Surrogate-model predictions

When Pm-3m HoHg(110) on Ia-3 In2O3(110) is calculated with estimated r²SCAN+rVV10 (remark: this method failed a lab check: work of separation), the work of separation W_sep is 3.29 J/m². When R-3m LiRhO2(10-14) on Fm-3m LiF(100) is calculated with estimated r²SCAN+rVV10, the work of separation W_sep is 0.5 J/m². When a film of ScPd₃ (111) on trigonal SiO₂ (101̄0) is calculated with estimated r²SCAN+rVV10 (remark: this method failed a lab check: work of separation), the work of separation W_sep is 2.88 J/m². We ran estimated r²SCAN+rVV10 on a film of GdAlO₃ (100) on HgCdTe₂ (100) [zincblende (110)] and found that its work of separation W_sep is 0.39 J/m². We ran estimated r²SCAN+rVV10 on P63/mmc NiSb(10-11) on P4/nmm LaOCl(001) (remark: this method failed a lab check: work of separation) and found that its work of separation W_sep is 0.52 J/m². When a film of Th (111) on CaBr₂ (110) is calculated with estimated r²SCAN+rVV10 (remark: this method failed a lab check: work of separation), the work of separation W_sep is 0.47 J/m². We ran estimated r²SCAN+rVV10 on a film of Rh (110) on Ru₇B₃ (112̄0) and found that its work of separation W_sep is 5.02 J/m². We ran estimated r²SCAN+rVV10 on a film of Ta₂N (0001) on CaMg₂Sb₂ (0001) (remark: this method failed a lab check: work of separation) and found that its work of separation W_sep is 1.99 J/m². We ran estimated r²SCAN+rVV10 on a film of MgPd (111) on Ru (0001) and found that its work of separation W_sep is 3.22 J/m². We ran estimated r²SCAN+rVV10 on a film of Na (110) on CaBr₂ (100) (remark: this method failed a lab check: work of separation) and found that its work of separation W_sep is 0.18 J/m². We ran estimated r²SCAN+rVV10 on a film of Hf₃AlN (010) on Sm (0001) and found that its work of separation W_sep is 2.88 J/m². When an Al (001) coating on SnO2-ended BaSnO₃ (001) (cubic perovskite type) is calculated with estimated r²SCAN+rVV10 (remark: this method failed a lab check: a work of adhesion's change between two substrates), the work of separation W_sep is 1.95 J/m². When a film of PrCd (110) on Nb₂Se (100) is calculated with estimated r²SCAN+rVV10, the work of separation W_sep is 1.84 J/m². We ran estimated r²SCAN+rVV10 on a film of CoSi₂ (111) on YAg (111) and found that its work of separation W_sep is 2.78 J/m². When a film of Al (100) on SrAgP (101̄2) is calculated with estimated r²SCAN+rVV10 (remark: this method failed a lab check: work of separation), the work of separation W_sep is 1.39 J/m². When a film of CuSe₂ (101) on BaZrO₃ (110) is calculated with estimated r²SCAN+rVV10 (remark: this method failed a lab check: work of separation), the work of separation W_sep is 0.69 J/m².